# Surrogate-model predictions for materials that may not exist

Calculations on GeTe(11-20) [R3m]/YAlO3(001) [Pnma] with ML-r2SCAN+rVV10 with HSE06 band edges yield a valence offset (film less substrate) of 3.91 eV.

Calculations on the (100) surface of K3AuO2 (C2/c) (from the bulk band edges) with ML-HSE06 yield an ionization energy of 2.86 eV.

With ML-r2SCAN+rVV10, we obtain for C8H9BO5S (P-1) a mean electron mass of 5.1 m_e.

With ML-r2SCAN+rVV10, we obtain for the LaCu2(10-11) [P6/mmm]/NiGe(101) [Pnma] interface (remark: this method failed a lab check) a work of separation of 2.79 J/m².

Calculations on amorphous 79BaO–13SiO2–8MgO (mol%) with ML-r2SCAN (remark: a learned potential made the glass) yield a static dielectric constant of 16.6.

With ML-r2SCANh, we obtain for HgZnSi2As4 (Cmcm) (remark: without LO-TO splitting) a top optical phonon of 419 cm-1.

With ML-r2SCAN with HSE06 band edges, we obtain for a film of NbNi3 on GaP(100) (remark: this method failed a lab check) an electron barrier of 1.21 eV.

Calculations on a film of Pt2Ga3 on Ge(110) with ML-r2SCAN yield an interface energy of 0.69 J/m².

With ML-r2SCAN, we obtain for NaCaLaF6 (P3) an energy of formation of -3.90 eV/atom.

With ML-r2SCAN+rVV10, we obtain for the (0001) surface of V2Mn (P-3m1) a surface energy of 3.04 J/m2.

With ML-r2SCAN, we obtain for amorphous Si90N10 (ρ = 2.433 g/cm³) (remark: a learned potential made the glass) a static dielectric constant of 17.3.

Calculations on monolayer GaTe on VN(100) with ML-r2SCAN+rVV10 with HSE06 band edges (remark: this method failed a lab check) yield an electron barrier of 0.41 eV.